Estimated by a model fitted to DFT

surrogate r2SCAN+rVV10 gives C2/m TaSb2(20-1) deposited on I4/mcm Nb5Ge3(211) a work of separation of 2.2 J/m².
surrogate r2SCAN+rVV10 predicts that P-62m TaN(10-11) on Im-3m Na(110) has a work of separation of 1.28 J/m².
surrogate r2SCAN+rVV10 predicts that P6_3/mmc RhTe(10-10) deposited on Pm-3m Cu3Au(100) has a work of separation of 1.8 J/m².
surrogate r2SCAN+rVV10 gives P6_222 NbSi2(10-10) deposited on I4/mcm Ta2Ni(101) a work of separation of 4.96 J/m².
surrogate r2SCAN+rVV10 gives Pm-3m YbIn(110) deposited on Fm-3m Mg2Si(111) (remark: this method failed a lab check: work of separation) a work of separation of 1.26 J/m².
surrogate r2SCAN+rVV10 gives P4_12_12 Ti5Si4(001) deposited on Fm-3m TaN(100) a work of separation of 2.91 J/m².
surrogate r2SCAN+rVV10 predicts that C2/m Ti8Se3(001) deposited on P-3m1 AgScSe2(10-10) (remark: this method failed a lab check: work of separation) has a work of separation of 1.77 J/m².
surrogate r2SCAN+rVV10 gives R3c Ag3AsSe3(11-20) deposited on Cmcm BaZnOS(110) a work of separation of 0.87 J/m².
surrogate r2SCAN+rVV10 gives P-3m1 MgI2(0001) on P63/mmc Na3As(0001) a work of separation of 0.19 J/m².
surrogate r2SCAN+rVV10 gives P-6m2 WC(10-10) deposited on P2_1/m TiS3(10-1) (remark: this method failed a lab check: work of separation) a work of separation of 1.08 J/m².
surrogate r2SCAN+rVV10 predicts that P4_2/mnm GeO2(110) deposited on R3m MoS2(0001) has a work of separation of 0.37 J/m².
surrogate r2SCAN+rVV10 gives Pm-3m MgPd(110) on Pnma Nb2C(100) a work of separation of 2.59 J/m².
surrogate r2SCAN+rVV10 gives R-3c Ni3C(10-14) deposited on Fm-3m Rb2Se(110) (remark: this method failed a lab check: work of separation) a work of separation of 1.12 J/m².
surrogate r2SCAN+rVV10 gives I4/mmm In(001) deposited on P4_32_12 Y2Ge2O7(001) (remark: this method failed a lab check: work of separation) a work of separation of 0.7 J/m².
surrogate r2SCAN+rVV10 predicts that I4/mmm WSi2(001) deposited on P6_3/m AcCl3(10-10) (remark: this method failed a lab check: work of separation) has a work of separation of 0.34 J/m².
surrogate r2SCAN+rVV10 gives Fm-3m Ir(100) deposited on R-3m Pt2Te3(0001) a work of separation of 2.41 J/m².
surrogate r2SCAN+rVV10 gives Pnma TcP3(100) deposited on P4_32_12 Cu2S(102) a work of separation of 1.03 J/m².
surrogate r2SCAN+rVV10 predicts that Pnma CoB(210) deposited on I-4 Zr3Te(110) has a work of separation of 4.44 J/m².
surrogate r2SCAN+rVV10 gives Fm-3m Au(111) deposited on P-3m1 Ni2In3(10-10) a work of separation of 2.43 J/m².
surrogate r2SCAN+rVV10 gives Cu3Au(111) on an OsO2(101) substrate (remark: this method has passed no lab check, and failed one on pairs that react) a work of separation of 1.93 J/m².
surrogate r2SCAN+rVV10 predicts that P6/mmm CoSn(0001) deposited on I4/mmm In(101) has a work of separation of 2.36 J/m².
surrogate r2SCAN+rVV10 gives Al(111) on a KMgF3(110) substrate (remark: this method failed a lab check: a work of adhesion's change between two substrates) a work of separation of 0.5 J/m².
surrogate r2SCAN+rVV10 predicts that P-3m1 PtSe2(0001) deposited on R3m NiS(11-20) has a work of separation of 0.4 J/m².
surrogate r2SCAN+rVV10 gives Im-3m W(111) deposited on I4/mcm Zr2Ni(110) a work of separation of 4.55 J/m².
surrogate r2SCAN+rVV10 gives Fddd TiSi2(001) deposited on P6_3/mmc NiSb(10-11) a work of separation of 3.25 J/m².
surrogate r2SCAN+rVV10 gives Pm-3m AuZn(100) deposited on P6_3mc GaN(10-10) (remark: this method failed a lab check: work of separation) a work of separation of 2.27 J/m².
surrogate r2SCAN+rVV10 gives Cmcm BaPd(010) deposited on Cmc2_1 MoP2(010) a work of separation of 1.43 J/m².
surrogate r2SCAN+rVV10 gives P6_3/mcm Sc5Ge3(10-10) deposited on Cmcm YSi(111) a work of separation of 2.41 J/m².
surrogate r2SCAN+rVV10 gives Pnma SrHfO3(010) deposited on P4/nmm BaHfN2(001) a work of separation of 2.83 J/m².
surrogate r2SCAN+rVV10 predicts that Im-3m Na(100) on Fm-3m Au(111) has a work of separation of 1.43 J/m².
surrogate r2SCAN+rVV10 predicts that P4/mmm TiAl(001) deposited on Im-3m Na(110) has a work of separation of 1.19 J/m².
surrogate r2SCAN+rVV10 gives Cmce Ga(100) on Im-3m W(100) a work of separation of 4.14 J/m².